Crystal & Method & Remark & Result \\
\hline
monoclinic AlWO₄ (201̄)/tetragonal CuInSe₂ (110) stack & ML-r2SCAN+rVV10 with HSE06 band edges & - & VBO (AlWO₄ − CuInSe₂) -1.48 eV \\
Pnma SnS(100) on Fd-3m Ge(110) & ML-r2SCAN+rVV10 with HSE06 band edges & - & VBO (SnS − Ge) -0.77 eV \\
orthorhombic Si₂N₂O (100)/cubic SrF₂ (111) stack & ML-r2SCAN+rVV10 with HSE06 band edges & - & VBO (Si₂N₂O − SrF₂) 2.09 eV \\
hexagonal Al₅C₃N (0001)/hexagonal CaIn₂P₂ (0001) stack & ML-r2SCAN+rVV10 with HSE06 band edges & - & VBO (Al₅C₃N − CaIn₂P₂) -1.61 eV \\
orthorhombic CaTiO₃ (010)/cubic GaAs (110) stack & ML-r2SCAN+rVV10 with HSE06 band edges & - & VBO (CaTiO₃ − GaAs) -3.05 eV \\
cubic Cu₃NbS₄ (100)/cubic InP (111)B stack & ML-r2SCAN+rVV10 with HSE06 band edges & - & VBO (Cu₃NbS₄ − InP) -1.25 eV \\
double perovskite Ca₃WO₆ (010)/tetragonal ZnSnP₂ (110) stack & ML-r2SCAN+rVV10 with HSE06 band edges & - & VBO (Ca₃WO₆ − ZnSnP₂) -3.10 eV \\
tetragonal LaCuOS (001)/rhombohedral NaHoS₂ (0001) stack & ML-r2SCAN+rVV10 with HSE06 band edges & 4f levels left out & VBO (LaCuOS − NaHoS₂) 1.38 eV \\
I4/mmm Ca4Bi2O(001) on Pm-3m KMgF3(110) & ML-r2SCAN+rVV10 with HSE06 band edges & - & VBO (Ca₄Bi₂O − KMgF₃) 7.04 eV \\
cubic Cu₃NbS₄ (110)/orthorhombic Sb₂Se₃ (100) stack & ML-r2SCAN+rVV10 with HSE06 band edges & - & VBO (Cu₃NbS₄ − Sb₂Se₃) 0.19 eV \\
monoclinic Zn₃Mo₂O₉ (001)/orthorhombic Ba₂ZnAs₂ (110) stack & ML-r2SCAN+rVV10 with HSE06 band edges & - & VBO (Zn₃Mo₂O₉ − Ba₂ZnAs₂) -3.56 eV \\
perovskite CaSnO₃ (001)/hexagonal WS₂ (0001) stack & ML-r2SCAN+rVV10 with HSE06 band edges & - & VBO (CaSnO₃ − WS₂) -2.16 eV \\
cubic AlP (110)/orthorhombic CsPbBr₃ (010) stack & ML-r2SCAN+rVV10 with HSE06 band edges & - & VBO (AlP − CsPbBr₃) -0.27 eV \\
R-3m Ba2NF(10-14) on Fd-3m Si(111) & ML-r2SCAN+rVV10 with HSE06 band edges & - & VBO (Ba₂NF − Si) -0.35 eV \\
cubic Ar (111)/rhombohedral RbLuS₂ (0001) stack & ML-r2SCAN+rVV10 with HSE06 band edges & - & VBO (Ar − RbLuS₂) -7.25 eV \\
P-3m1 SrMg2N2(0001) on I-42d CuInS2(101) & ML-r2SCAN+rVV10 with HSE06 band edges & - & VBO (SrMg₂N₂ − CuInS₂) 0.13 eV \\
hexagonal LiO (101̄0)/tetragonal Sr₂TiO₄ (001) stack & ML-r2SCAN+rVV10 with HSE06 band edges & - & VBO (LiO − Sr₂TiO₄) -0.40 eV \\
tetragonal Ba₂ZnN₂ (101)/β-YSF (0001) stack & ML-r2SCAN+rVV10 with HSE06 band edges & - & VBO (Ba₂ZnN₂ − YSF) 2.54 eV \\
orthorhombic MgTe₂O₅ (010)/monoclinic Ga₂O₃ (100) stack & ML-r2SCAN+rVV10 with HSE06 band edges & - & VBO (MgTe₂O₅ − Ga₂O₃) 1.63 eV \\
β-Mg₂Si (110)/tetragonal CuGaS₂ (110) stack & ML-r2SCAN+rVV10 with HSE06 band edges & - & VBO (Mg₂Si − CuGaS₂) 0.91 eV \\
tetragonal ZrO₂ (100)/cubic Cs₂TeCl₆ (100) stack & ML-r2SCAN+rVV10 with HSE06 band edges & - & VBO (ZrO₂ − Cs₂TeCl₆) -0.39 eV \\
tetragonal Rb₂HgO₂ (001)/rhombohedral BiFeO₃ (112̄0) stack & ML-r2SCAN+rVV10 with HSE06 band edges & - & VBO (Rb₂HgO₂ − BiFeO₃) 0.80 eV \\
monoclinic HfS₃ (001)/tetragonal BaTe₂ (112) stack & ML-r2SCAN+rVV10 with HSE06 band edges & - & VBO (HfS₃ − BaTe₂) -1.82 eV \\
hexagonal LaSeF (101̄4)/rhombohedral BaTiO₃ (112̄0) stack, lattice match 2 & ML-r2SCAN+rVV10 with HSE06 band edges & - & VBO (LaSeF − BaTiO₃) 1.84 eV \\
F-43m TaRuSb(100) on Pm-3m SrTiO3(100) & ML-r2SCAN+rVV10 with HSE06 band edges & - & VBO (TaRuSb − SrTiO₃) 2.53 eV \\
C2/c Li3TaO4(001) on Pm-3m SrZrO3(110) & ML-r2SCAN+rVV10 with HSE06 band edges & - & VBO (Li₃TaO₄ − SrZrO₃) -0.55 eV \\
Fdd2 PtF4(010) on Ima2 Sr2In2O5(100) & ML-r2SCAN+rVV10 with HSE06 band edges & - & VBO (PtF₄ − Sr₂In₂O₅) -1.65 eV \\
I4mm BaSrTi2O6(100) [perovskite (110)] on R-3m RbLuS2(10-14) & ML-r2SCAN+rVV10 with HSE06 band edges & - & VBO (BaSrTi₂O₆ − RbLuS₂) -2.00 eV \\
orthorhombic KNbO₃ (010)/hexagonal YCuO₂ (112̄0) stack & ML-r2SCAN+rVV10 with HSE06 band edges & - & VBO (KNbO₃ − YCuO₂) -2.20 eV \\
tetragonal PdSe (110)/cubic BAs (110) stack & ML-r2SCAN+rVV10 with HSE06 band edges & - & VBO (PdSe − BAs) -0.33 eV \\
Pnma Sr2Si(100) on P2/c ScNbO4(010) & ML-r2SCAN+rVV10 with HSE06 band edges & - & VBO (Sr₂Si − ScNbO₄) 4.39 eV \\
rhombohedral SmSI (0001)/monoclinic ZrS₃ (001) stack & ML-r2SCAN+rVV10 with HSE06 band edges & 4f levels left out & VBO (SmSI − ZrS₃) 0.06 eV \\